Estimated by a model fitted to DFT

[surrogate hybrid DFT (HSE06)] monoclinic HfO2 in No. 14, pair made of an interstitial F atom and an interstitial K atom: binding energy (positive if they attract) (F_i(-1) + K_i(+1) → F_i–K_i(0)) = 0.68 eV